Machine-learning estimates, not calculations

At the estimated HSE06 level, C on S's site next to Si on Mo's site in 2H-MoS2 in P63/mmc shows a binding energy (positive if they attract) (C_S(0) + Si_Mo(-1) → C_S–Si_Mo(-1)) of 0.81 eV.
According to estimated HSE06, Ga on O's site next to Li on Al's site in alpha-Al2O3 in R-3c (remark: shallow levels aren't counted) has a transition level above valence band (-3/-4) of 7.02 eV.
At the ML-estimated HSE06 level, the boron–vacancy pair moving on the gallium sublattice in GaP (gallium(III) phosphide) (triply negative) shows a migration barrier of 2.4 eV.
According to surrogate HSE06, the complex formed by a sulfur substitutional on carbon and the vanadium interstitial in 4H-silicon carbide has a binding energy (positive if they attract) (S_C(+2) + vanadium_i(0) → S_C–vanadium_i(+2)) of 0.33 eV.
At the surrogate HSE06 level, Be on Hf's site next to interstitial O in monoclinic HfO2 in P21/c shows a binding energy (positive if they attract) (between neutral defects) of 1.93 eV.
According to ML-predicted HSE06, B on Be's site next to Sc on Be's site in wurtzite BeO in P63mc has a binding energy (positive if they attract) (B_Be(-3) + Sc_Be(-1) → B_Be–Sc_Be(-4)) of 1.84 eV.
According to ML-HSE06, a potassium–vacancy defect pair (K_Al–V_La) in rhombohedral perovskite lanthanum aluminum oxide has a binding energy (positive if they attract) (K_Al(0) + v_La(-3) → K_Al–v_La(-3)) of 1.67 eV.
At the ML-predicted r2SCAN level, diffusion of interstitial boron in InGaZnO₄ (IGZO) in P2/m (ordered crystalline, singly positive) shows a migration barrier of 1.27 eV.
According to surrogate HSE06, a sulfur–sodium defect pair (S_N–Naᵢ) in GaN (gallium(III) nitride) has a binding energy (positive if they attract) (S_N(+1) + Na_i(+1) → S_N–Na_i(+2)) of -0.42 eV.
At the ML-HSE06 level, a nitrogen–oxygen defect pair (N_O–Oᵢ) in alpha-quartz silicon dioxide in P3₂21 shows a binding energy (positive if they attract) (N_O(0) + O_i(0) → N_O–O_i(0)) of 2.02 eV.
According to surrogate HSE06, interstitial Na next to interstitial Ni in wurtzite AlN in P63mc (remark: shallow levels aren't counted) has a transition level above valence band (+3/+2) of 0.61 eV.
At the ML-estimated HSE06 level, a nitrogen–niobium defect pair (N_O–Nb_Zn) in ZnO (zinc(II) oxide) (remark: shallow levels aren't counted) shows a transition level above valence band (+2/+1) of 2.13 eV.